# Predictions of a model fitted to DFT (not simulated directly)

Calculations on the Tl(0001)–MoO2(010) interface with ML-r2SCAN+rVV10 (remark: this method failed a lab check) yield a W_sep of 0.64 J/m2.

Calculations on Ga2GeO5 (Cmcm) with an ML model of a calculation of effective masses (r2SCAN on HSE06's structure, without spin-orbit coupling) yield a mean hole effective mass mh* of 2.08 m₀.

Calculations on rhombohedral N2O2Pt (R-3m) with ML-r2SCAN+rVV10 yield a hole effective mass of 3.8 m₀.

Calculations on amorphous Zn45Ge23Sn21Ga11 oxide with ML-r2SCAN+rVV10 (remark: a learned potential made the glass) yield a mass density (ρ) of 5.53 g/cm3.

Calculations on PbZrO3/BiScO3 on GdScO3(001) with an ML model of a dielectric-dependent hybrid+SOC (remark: this method failed a lab check) yield a valence band offset ΔEv (positive if lower in BiScO3) of 0.06 eV.

Calculations on InP/Ge on Si0.125Ge0.875(110) with ML-HSE06+SOC (remark: this method failed a lab check) yield a conduction band offset ΔEc (positive if lower in InP) of 0.09 eV.

With ML-r2SCAN, we obtain for the (110) face of monoclinic Ag2Cl8Mg3 (C2/m) a specific surface energy of 0.24 J/m2.

With ML-r2SCAN, we obtain for the (10-13) face of hexagonal B4ScTa (P6/mmm) a workfunction of 3.89 eV.